Surrogate-model predictions

{"compound": "FeRh(100)/ZrB12(110) junction", "method": "estimated r2SCAN+rVV10", "work of interfacial separation [J m-2]": 5.02}
{"compound": "PrCd(110)/GeSe(100) junction", "method": "estimated r2SCAN+rVV10", "remark": "this method failed a lab check: work of separation", "work of interfacial separation [J m-2]": 1.45}
{"compound": "Fm-3m Pt(111) on Fd-3m HfMo2(100)", "method": "estimated r2SCAN+rVV10", "work of interfacial separation [J m-2]": 5.85}
{"compound": "Cu(111)/zinc-blende BN(110) junction", "method": "estimated r2SCAN+rVV10", "remark": "this method failed a lab check: work of separation", "work of interfacial separation [J m-2]": 1.18}
{"compound": "BeS(111)A/RbErS2(0001) junction", "method": "estimated r2SCAN+rVV10", "work of interfacial separation [J m-2]": 0.29}
{"compound": "P42/n Hf3Ge(110) on Pm-3m ZrIr3(110)", "method": "estimated r2SCAN+rVV10", "work of interfacial separation [J m-2]": 6.55}
{"compound": "InAs(111)A/MoSe2(0001) junction", "method": "estimated r2SCAN+rVV10", "work of interfacial separation [J m-2]": 0.3}
{"compound": "YNi2(111)/AlSb(111)B junction", "method": "estimated r2SCAN+rVV10", "remark": "this method failed a lab check: work of separation", "work of interfacial separation [J m-2]": 3.08}
{"compound": "InSe(0001) [P-6m2]/CuBS2(110) junction", "method": "estimated r2SCAN+rVV10", "work of interfacial separation [J m-2]": 0.25}
{"compound": "YCu5(10-10)/CrSb(0001) junction", "method": "estimated r2SCAN+rVV10", "work of interfacial separation [J m-2]": 2.37}
{"compound": "TiC(100)/IrGe4(10-11) junction", "method": "estimated r2SCAN+rVV10", "work of interfacial separation [J m-2]": 2.18}
{"compound": "Zr3Te(110)/Co2FeSi(110) junction", "method": "estimated r2SCAN+rVV10", "work of interfacial separation [J m-2]": 4.14}
{"compound": "rock-salt NbN(100)/Nb2C(100) junction", "method": "estimated r2SCAN+rVV10", "work of interfacial separation [J m-2]": 3.03}
{"compound": "Ge2Sb2Te5(0001)/LaCuO2(01-12) junction", "method": "estimated r2SCAN+rVV10", "work of interfacial separation [J m-2]": 0.42}
{"compound": "Ti3Al(10-10)/Si2CN4(100) junction", "method": "estimated r2SCAN+rVV10", "remark": "this method failed a lab check: work of separation", "work of interfacial separation [J m-2]": 2.86}
{"compound": "body-centered cubic W(111)/K(111) junction", "method": "estimated r2SCAN+rVV10", "work of interfacial separation [J m-2]": 1.25}
{"compound": "SrPd2(100)/monoclinic Al2O3(100) junction", "method": "estimated r2SCAN+rVV10", "remark": "this method failed a lab check: work of separation", "work of interfacial separation [J m-2]": 0.83}
{"compound": "Cmcm Pd3S(001) on P213 CoSi(100)", "method": "estimated r2SCAN+rVV10", "work of interfacial separation [J m-2]": 3.09}
{"compound": "La2BiO2(103)/AlNbO4(001) junction", "method": "estimated r2SCAN+rVV10", "remark": "this method failed a lab check: work of separation", "work of interfacial separation [J m-2]": 0.95}
{"compound": "YAg(110)/Ta5Si3(110) junction", "method": "estimated r2SCAN+rVV10", "work of interfacial separation [J m-2]": 3.06}
{"compound": "Zr3O(0001)/Ba3V2O8(0001) junction", "method": "estimated r2SCAN+rVV10", "remark": "this method failed a lab check: work of separation", "work of interfacial separation [J m-2]": 0.5}
{"compound": "FeNi3(111)/Re(0001) junction", "method": "estimated r2SCAN+rVV10", "work of interfacial separation [J m-2]": 4.94}
{"compound": "Gd2BiO2(001)/V3B2(201) junction", "method": "estimated r2SCAN+rVV10", "work of interfacial separation [J m-2]": 2.71}
{"compound": "MnPt(110)/Ag2BaSnSe4(010) junction", "method": "estimated r2SCAN+rVV10", "remark": "this method failed a lab check: work of separation", "work of interfacial separation [J m-2]": 1.6}
{"compound": "Ti(0001)–Ti-terminated Ti2SnC(0001) interface", "method": "estimated r2SCAN+rVV10", "remark": "this method has passed no lab check, and failed one on pairs that react", "work of separation (WoS) [J m-2]": 4.39}
{"compound": "Ta3B2(110)/Hf2Te(001) junction", "method": "estimated r2SCAN+rVV10", "work of interfacial separation [J m-2]": 2.57}
{"compound": "Lu2Sn2O7(110)/BaZnF4(010) junction", "method": "estimated r2SCAN+rVV10", "work of interfacial separation [J m-2]": 0.81}
{"compound": "ScRh3(100)/FeSn(0001) junction", "method": "estimated r2SCAN+rVV10", "work of interfacial separation [J m-2]": 4.37}
{"compound": "Pd(001)–W-terminated WC(0001) interface", "method": "estimated r2SCAN+rVV10", "remark": "this method has passed no lab check, and failed one on pairs that react", "work of separation (WoS) [J m-2]": 5.46}
{"compound": "Ir(001) on HfN(001) (rock salt structure)", "method": "estimated r2SCAN+rVV10", "remark": "this method has passed no lab check, and failed one on pairs that react", "work of separation (WoS) [J m-2]": 4.56}
{"compound": "YB12(111)/SrGeTeO6(11-20) junction", "method": "estimated r2SCAN+rVV10", "remark": "this method failed a lab check: work of separation", "work of interfacial separation [J m-2]": 2.69}
{"compound": "Pm-3m SrTl(110) on R3m ZrCl2(0001)", "method": "estimated r2SCAN+rVV10", "remark": "this method failed a lab check: work of separation", "work of interfacial separation [J m-2]": 0.27}